A fitted model's guesses for known or invented materials.

At the ML-DFT (r2SCAN) level, Ba3Ti2O7 (Fmm2, No. 42) shows an average linear thermal expansion coefficient at 300 K of 11.3 10⁻⁶/K.

According to ML-r2SCAN, quasi-harmonic to first order, HfP2O6 (Pa-3, No. 205) has an average linear CTE at 300 K (r2SCAN) of 1.3 10⁻⁶/K.

According to ML-r2SCAN+rVV10, quasi-harmonic to first order, La2NiMg10 (I4/mmm, No. 139) has an average linear CTE at 300 K (r2SCAN) of 16.1 10⁻⁶/K.

According to ML-DFT (r2SCAN), K3Ba2AmO6 (C2/m, No. 12) has an average linear thermal expansion coefficient at 300 K of 16.6 10⁻⁶/K.

According to ML-DFT (r2SCAN), Sn (Fd-3m) has an average linear thermal expansion coefficient at 300 K of 6.1 10⁻⁶/K.

According to ML-DFT (r2SCAN), SrGa2O4 (I41/a, No. 88) has an average linear thermal expansion coefficient at 300 K of 6.9 10⁻⁶/K.

According to ML-DFT (r2SCAN), YNiZn (Pnma) has an average linear thermal expansion coefficient at 300 K of 13.5 10⁻⁶/K.

According to ML-r2SCAN, quasi-harmonic to first order, Na21V5Cu2O25 (P21, No. 4) has an average linear CTE at 300 K (r2SCAN) of 21.1 10⁻⁶/K.

According to ML-r2SCAN, quasi-harmonic to first order, Y3TiV8Fe16Co (Cmc21, No. 36) has an average linear CTE at 300 K (r2SCAN) of 8.9 10⁻⁶/K.

According to ML-DFT (r2SCAN), Y4URu2O17 (C2/c) has an average linear thermal expansion coefficient at 300 K of 8.3 10⁻⁶/K.

At the ML-DFT (r2SCAN) level, Cs6Cr2H6Pt6Au3 (P-6, No. 174) shows an average linear thermal expansion coefficient at 300 K of 22.1 10⁻⁶/K.

According to ML-r2SCAN, quasi-harmonic to first order, Fe3Co (P4/mmm, No. 123) has an average linear CTE at 300 K (r2SCAN) of 9.7 10⁻⁶/K.